Q: What does ML-r2SCAN meta-GGA give for BaCO3 (Pmmn) (remark: without LO-TO splitting)?
A: The highest phonon wavenumber at q = 0 (without LO–TO splitting) is 1455 1/cm.

Q: What does ML-r²SCAN+U give for monoclinic AlGe(PO4)2 (C2/m) (remark: without LO-TO splitting)?
A: The highest phonon wavenumber at q = 0 (without LO–TO splitting) is 1204 1/cm.

Q: What does ML-r²SCAN+rVV10 give for orthorhombic Ag2MnSiS4 (Pmn21) (remark: without LO-TO splitting)?
A: The highest phonon wavenumber at q = 0 (without LO–TO splitting) is 519 1/cm.

Task: estimate the ML-r2SCAN meta-GGA result for trigonal LaSbSiO6 (P-31c) (remark: without LO-TO splitting).
Answer: highest phonon wavenumber at q = 0 (without LO–TO splitting) 785 1/cm

Q: What does ML-r2SCAN meta-GGA give for tetragonal Ba12Te4Mo3S5N12O (P-42m) (remark: without LO-TO splitting)?
A: The highest phonon wavenumber at q = 0 (without LO–TO splitting) is 1281 1/cm.

Task: estimate the ML-r2SCAN meta-GGA result for monoclinic CsUSeClO5 (P21/m) (remark: without LO-TO splitting).
Answer: highest phonon wavenumber at q = 0 (without LO–TO splitting) 925 1/cm

Task: estimate the ML-r2SCAN meta-GGA result for triclinic C8H15NO6 (P1) (remark: without LO-TO splitting).
Answer: highest phonon wavenumber at q = 0 (without LO–TO splitting) 3307 1/cm

Q: What does ML-r²SCAN0 give for tetragonal NaSr4Al2Bi8O18Br3 (P42nm) (remark: without LO-TO splitting)?
A: The highest phonon wavenumber at q = 0 (without LO–TO splitting) is 772 1/cm.

Q: What does ML-r2SCAN meta-GGA give for triclinic Rb4Ru2S2O4F11 (P1) (remark: without LO-TO splitting)?
A: The highest phonon wavenumber at q = 0 (without LO–TO splitting) is 1336 1/cm.

Task: estimate the ML-r²SCAN+U result for triclinic Ba6Co3Hg3O16F (P1) (remark: without LO-TO splitting).
Answer: highest phonon wavenumber at q = 0 (without LO–TO splitting) 795 1/cm

Task: estimate the ML-r2SCAN meta-GGA result for BeZn3Cr6Se9O4 (R-3) (remark: without LO-TO splitting).
Answer: highest phonon wavenumber at q = 0 (without LO–TO splitting) 738 1/cm

Task: estimate the ML-r2SCAN meta-GGA result for orthorhombic BaFeN3 (Amm2) (remark: without LO-TO splitting).
Answer: highest phonon wavenumber at q = 0 (without LO–TO splitting) 1558 1/cm

Q: What does ML-r²SCAN+rVV10 give for cubic GdIrBi (F-43m) (remark: without LO-TO splitting)?
A: The highest phonon wavenumber at q = 0 (without LO–TO splitting) is 142 1/cm.

Task: estimate the ML-r2SCAN meta-GGA result for Ra2H3Br (P-3m1) (remark: without LO-TO splitting).
Answer: highest phonon wavenumber at q = 0 (without LO–TO splitting) 920 1/cm

Task: estimate the ML-r²SCAN+U result for cubic Tl12Ti5O16 (I23) (remark: without LO-TO splitting).
Answer: highest phonon wavenumber at q = 0 (without LO–TO splitting) 830 1/cm

Q: What does ML-r2SCAN meta-GGA give for trigonal Sr5V4O15 (P-3c1) (remark: without LO-TO splitting)?
A: The highest phonon wavenumber at q = 0 (without LO–TO splitting) is 901 1/cm.